Sr2Sb2O7 (Imma) was studied in ML-r2SCAN shifted to the HSE06 gap, where its birefringence Δn at long wavelengths equals 0.0138.